Hf<sub>2</sub>TiSi<sub>2</sub> [P4/mbm], (221) facet
functional: ML-PBEsol
vacuum work function: 4.07 eV

Rh<sub>2</sub>Au<sub>3</sub> [R-3m], (10-11) facet
functional: ML-r2SCAN
vacuum work function: 5.12 eV